None of the values below was calculated or measured; each is a machine-learned estimate of what the named method would yield. Some random noise has been added.

For a film of Mo (110) on N-terminated Ta2N (11-21) with an amount of chlorine equivalent to 0.44 ML at the interface (remark: this method has passed no lab check, and failed one on pairs that react), ML-r2SCAN+rVV10 gives the separation energy per unit area (after relaxation, impurity kept on the side that minimizes the energy) as 0.44 J/m^2.
System: the Re (0001)/ZnO (10-10) junction incorporating 0.87 ML of sulfur (remark: this method failed a lab check: a work of adhesion's change between two substrates); functional: ML-r2SCAN+rVV10; film-substrate work of separation (including relaxation, with the impurity remaining on the surface where it is more stable): 0.4 J/m^2.
Within the ML-r2SCAN+rVV10 approximation, the work of separation (relaxed separated slabs minus the joined interface, per unit area, with the impurity on its preferred side) for a film of In (101) on VN (001) with a sheet density of 9.7e14 zirconium atoms per cm² at the interface (remark: this method has passed no lab check, and failed one on pairs that react) takes the value about 2.8 J/m^2.
Modelling the NiAl (110)/HfN (001) junction incorporating fluorine impurities at 3.3e14 cm⁻² (remark: this method has passed no lab check, and failed one on pairs that react) with ML-r2SCAN+rVV10, one finds that the relaxed work of separation (cost per unit area of detaching the film, with the impurity on the more favourable face) is 1.3 J/m^2.
Going by ML-DFT-r2SCAN, the relaxed work of separation for the Ag (001)/BeAl2O4 (100) junction incorporating an amount of sulfur equivalent to 0.83 ML (remark: not checked against measurements) should be 0.67 J/m^2.
For reference, the ML-DFT-r2SCAN relaxed work of separation for Sb (0001)/MoO2 (010) with 2.00 ML of sulfur between film and substrate (remark: not checked against measurements) is about 0.0 J/m^2.
Note that the ML-DFT-r2SCAN relaxed separation work (lower of the values for leaving the impurity on the film or on the substrate) for Ru (0001) deposited over nitrogen at a coverage of 0.85 ML on C54-structured TiSi2 (010) (remark: not checked against measurements) is about 1.0 J/m^2.
With exchange and correlation described by ML-DFT-r2SCAN, the relaxed separation energy per unit area for Au (111) on Mo-terminated MoB2 (0001) with oxygen impurities at 1.1e15 cm⁻² between them (remark: not checked against measurements) is 0.1 J/m^2.
Evaluating the relaxed work of adhesion for the interface between Al (001) and VN (001) containing 5.3e14 atoms/cm² of fluorine (remark: not checked against measurements) with ML-DFT-r2SCAN gives 0.69 J/m^2.
The ML-DFT-r2SCAN number for the relaxed film-substrate work of separation of TiN (001)/polar orthorhombic hafnia-structured ZrO2 (100) with 1/3 ML of boron between film and substrate (remark: not checked against measurements) is 1.42 J/m^2.
The ML-DFT-r2SCAN data give the separation energy per unit area (after relaxation, impurity kept on the side that minimizes the energy) for PdCoO2 (01-12) covered first with an amount of chlorine equivalent to 0.42 ML and then with Os (0001) (remark: not checked against measurements) as 0.3 J/m^2.
With ML-r2SCAN+rVV10, the relaxed work of separation (impurity left on the energetically preferred surface) for the W (110)/Mo-terminated Mo2B (001) junction incorporating carbon at 6.5 atoms per nm² (remark: this method has passed no lab check, and failed one on pairs that react) is about 5.33 J/m^2.
Estimated interfacial work of separation (both surfaces relaxed, impurity retained by the one that binds it more strongly) for the AgMg (110)/TiSi-terminated Ti5Si3 (10-11) interface with a sheet density of 9.0e14 nitrogen atoms per cm² (remark: not checked against measurements) (ML-DFT-r2SCAN): about 1.4 J/m^2.
